# Estimates from a network trained on simulations for materials that may not exist (not first-principles results)

cubic ScIrCuIn (F-43m) by ML-r²SCAN -> plasmonic FOM (−Re ε/Im ε) at 633 nm 0.07
tetragonal AuNb4 (I4/m) by ML-r²SCAN -> plasmonic FOM (−Re ε/Im ε) at 633 nm 0.30
Cs2RbAg2Cl7 (P21/m) by ML-r2SCAN+rVV10 -> plasmonic FOM (−Re ε/Im ε) at 633 nm 0.25
trigonal BaMgAu2 (P3m1) by ML-r²SCAN -> plasmonic FOM (−Re ε/Im ε) at 633 nm 0.69
Mn2Pd3Pt7 (Fmmm) by ML-r²SCAN -> plasmonic FOM (−Re ε/Im ε) at 633 nm 0.54
tetragonal Ti2Pt4ZnSn3 (P-4m2) by ML-r²SCAN -> plasmonic FOM (−Re ε/Im ε) at 633 nm 0.02
MgCu5Ge7 (Imm2) by ML-r²SCAN -> plasmonic FOM (−Re ε/Im ε) at 633 nm 0.65
Ca2AgIn (P21/m) by ML-r²SCAN -> plasmonic FOM (−Re ε/Im ε) at 633 nm 1.10
hexagonal La3Ti3Pt2In (P-62m) by ML-r²SCAN -> plasmonic FOM (−Re ε/Im ε) at 633 nm 0.17
tetragonal La2Ga2Mn (P4/mbm) by ML-r²SCAN -> plasmonic FOM (−Re ε/Im ε) at 633 nm 0.12
YNbPt6Rh9 (Pmm2) by ML-r²SCAN -> plasmonic FOM (−Re ε/Im ε) at 633 nm 0.53
rhombohedral LaAu4Si2 (R-3m) by ML-r²SCAN -> plasmonic FOM (−Re ε/Im ε) at 633 nm 0.33
monoclinic Zr12BeIn3 (Pm) by ML-r²SCAN -> plasmonic FOM (−Re ε/Im ε) at 633 nm 0.15
ZnNb2Se4 (P-4m2) by ML-r²SCAN -> plasmonic FOM (−Re ε/Im ε) at 633 nm 0.03
orthorhombic SrInSnBi (Pmmm) by ML-r2SCAN+rVV10 -> plasmonic FOM (−Re ε/Im ε) at 633 nm 1.09
hexagonal Ta2IrAl3 (P63/mmc) by ML-r²SCAN -> plasmonic FOM (−Re ε/Im ε) at 633 nm 0.00